## GaSc2Ba3LiAs2O5 (space group I-4m2, No. 119)
ML-r2SCAN results
shear modulus: 48.8 GPa

## Y2Zr4B3N3 (space group P3m1)
ML-r2SCAN results
shear modulus: 129 GPa